a-(La$_{2}$O$_{3}$)$_{0.613}$(PbO)$_{0.274}$(TiO$_{2}$)$_{0.113}$ / ML-r2SCAN with HSE06's shift (remark: a learned potential made the glass; this method failed a lab check) / predicted Tauc gap 3.37 eV
amorphous Si87Ni13 oxide / ML-r2SCAN with HSE06's shift (remark: a learned potential made the glass; this method failed a lab check) / predicted Tauc gap 5.80 eV
a-Hf$_{0.71}$Si$_{0.29}$O$_{0.959}$N$_{0.694}$ / ML-r2SCAN with HSE06's shift (remark: a learned potential made the glass; this method failed a lab check) / predicted Tauc gap 3.73 eV
a-(P$_{2}$O$_{5}$)$_{0.399}$(TiO$_{2}$)$_{0.601}$ / ML-r2SCAN with HSE06's shift (remark: a learned potential made the glass; this method failed a lab check) / predicted Tauc gap 4.21 eV
a-(La$_{2}$O$_{3}$)$_{0.513}$(Nb$_{2}$O$_{5}$)$_{0.197}$(TiO$_{2}$)$_{0.291}$ / ML-r2SCAN with HSE06's shift (remark: a learned potential made the glass; this method failed a lab check) / predicted Tauc gap 4.63 eV
a-(SnO$_{2}$)$_{0.675}$(In$_{2}$O$_{3}$)$_{0.199}$(Ta$_{2}$O$_{5}$)$_{0.126}$ / ML-r2SCAN with HSE06's shift (remark: a learned potential made the glass; this method failed a lab check) / predicted Tauc gap 3.03 eV
a-(B$_{2}$O$_{3}$)$_{0.643}$(P$_{2}$O$_{5}$)$_{0.143}$(GeO$_{2}$)$_{0.214}$ / ML-r2SCAN with HSE06's shift (remark: a learned potential made the glass; this method failed a lab check) / predicted Tauc gap 6.44 eV
amorphous As25Te44Se31 / ML-r2SCAN with HSE06's shift (remark: a learned potential made the glass; this method failed a lab check) / predicted Tauc gap 0.85 eV
a-(Ta$_{2}$O$_{5}$)$_{0.43}$(GeO$_{2}$)$_{0.519}$(Nb$_{2}$O$_{5}$)$_{0.052}$ / ML-r2SCAN with HSE06's shift (remark: a learned potential made the glass; this method failed a lab check) / predicted Tauc gap 4.77 eV
a-(Ta$_{2}$O$_{5}$)$_{0.613}$(TeO$_{2}$)$_{0.306}$(ZrO$_{2}$)$_{0.081}$ / ML-r2SCAN with HSE06's shift (remark: a learned potential made the glass; this method failed a lab check) / predicted Tauc gap 4.36 eV
amorphous GeO2–SiO2–SrO (46 mol% GeO2, 39 mol% SiO2, 15 mol% SrO) / ML-r2SCAN with HSE06's shift (remark: a learned potential made the glass; this method failed a lab check) / predicted Tauc gap 5.13 eV
amorphous Sr49Hf41La10 oxide / ML-r2SCAN with HSE06's shift (remark: a learned potential made the glass; this method failed a lab check) / predicted Tauc gap 5.18 eV
a-(Al$_{2}$O$_{3}$)$_{0.53}$(B$_{2}$O$_{3}$)$_{0.31}$(La$_{2}$O$_{3}$)$_{0.16}$ / ML-r2SCAN with HSE06's shift (remark: a learned potential made the glass; this method failed a lab check) / predicted Tauc gap 6.51 eV
amorphous As33Ge52Se15 / ML-r2SCAN with HSE06's shift (remark: a learned potential made the glass; this method failed a lab check) / predicted Tauc gap 0.49 eV
amorphous Hf45Si35Ta14Ba6 oxide / ML-r2SCAN with HSE06's shift (remark: a learned potential made the glass; this method failed a lab check) / predicted Tauc gap 5.33 eV
amorphous Ti46Ta26Hf14Y14 oxide / ML-r2SCAN with HSE06's shift (remark: a learned potential made the glass; this method failed a lab check) / predicted Tauc gap 4.27 eV
a-(La$_{2}$O$_{3}$)$_{0.466}$(Na$_{2}$O)$_{0.259}$(BaO)$_{0.276}$ / ML-r2SCAN with HSE06's shift (remark: a learned potential made the glass; this method failed a lab check) / predicted Tauc gap 4.26 eV
a-(HfO$_{2}$)$_{0.864}$(Nb$_{2}$O$_{5}$)$_{0.062}$(Ta$_{2}$O$_{5}$)$_{0.057}$(Al$_{2}$O$_{3}$)$_{0.017}$ / ML-r2SCAN with HSE06's shift (remark: a learned potential made the glass; this method failed a lab check) / predicted Tauc gap 4.51 eV
a-La$_{47}$Sb$_{16}$Se$_{21}$S$_{16}$ / ML-r2SCAN with HSE06's shift (remark: a learned potential made the glass; this method failed a lab check) / predicted Tauc gap 1.96 eV
a-Hf$_{0.6}$Al$_{0.4}$O$_{1.617}$N$_{0.122}$ / ML-r2SCAN with HSE06's shift (remark: a learned potential made the glass; this method failed a lab check) / predicted Tauc gap 4.80 eV
a-Ge$_{18}$Si$_{4}$Te$_{32}$S$_{46}$ / ML-r2SCAN with HSE06's shift (remark: a learned potential made the glass; this method failed a lab check) / predicted Tauc gap 1.07 eV
a-As$_{20}$Sb$_{17}$Se$_{63}$ / ML-r2SCAN with HSE06's shift (remark: a learned potential made the glass; this method failed a lab check) / predicted Tauc gap 1.44 eV
a-Ge$_{58}$Te$_{22}$S$_{20}$ / ML-r2SCAN with HSE06's shift (remark: a learned potential made the glass; this method failed a lab check) / predicted Tauc gap 0.42 eV
amorphous Ge40Si19S29Te12 / ML-r2SCAN with HSE06's shift (remark: a learned potential made the glass; this method failed a lab check) / predicted Tauc gap 0.82 eV
amorphous Si88B6Al6 oxide / ML-r2SCAN with HSE06's shift (remark: a learned potential made the glass; this method failed a lab check) / predicted Tauc gap 7.80 eV
a-(La$_{2}$O$_{3}$)$_{0.331}$(HfO$_{2}$)$_{0.483}$(TiO$_{2}$)$_{0.138}$(Nb$_{2}$O$_{5}$)$_{0.048}$ / ML-r2SCAN with HSE06's shift (remark: a learned potential made the glass; this method failed a lab check) / predicted Tauc gap 4.64 eV
a-(Ta$_{2}$O$_{5}$)$_{0.721}$(ZrO$_{2}$)$_{0.198}$(Nb$_{2}$O$_{5}$)$_{0.081}$ / ML-r2SCAN with HSE06's shift (remark: a learned potential made the glass; this method failed a lab check) / predicted Tauc gap 4.55 eV
amorphous Hf71Ba14Si8Ta7 oxide / ML-r2SCAN with HSE06's shift (remark: a learned potential made the glass; this method failed a lab check) / predicted Tauc gap 5.38 eV
amorphous Ge43Sn11Se46 / ML-r2SCAN with HSE06's shift (remark: a learned potential made the glass; this method failed a lab check) / predicted Tauc gap 0.69 eV
amorphous Al2O3–La2O3–SiO2–HfO2 (25.4 mol% Al2O3, 19.6 mol% La2O3, 30.4 mol% SiO2, 24.6 mol% HfO2) / ML-r2SCAN with HSE06's shift (remark: a learned potential made the glass; this method failed a lab check) / predicted Tauc gap 6.09 eV
a-(Ta$_{2}$O$_{5}$)$_{0.321}$(MgO)$_{0.571}$(La$_{2}$O$_{3}$)$_{0.107}$ / ML-r2SCAN with HSE06's shift (remark: a learned potential made the glass; this method failed a lab check) / predicted Tauc gap 5.05 eV
a-Sn$_{47}$Ba$_{11}$Se$_{21}$S$_{21}$ / ML-r2SCAN with HSE06's shift (remark: a learned potential made the glass; this method failed a lab check) / predicted Tauc gap 0.82 eV